crystal & functional & remark & material density [g/cc] \\
\hline
amorphous Ag44Mg38Zn18 oxide & ML-r²SCAN+rVV10 & a learned potential made the glass & 5.52 \\